## Se4Si2TeW in P-1
ML-r2SCAN+rVV10 results
phonon free energy at 1000 K: -374 meV atom⁻¹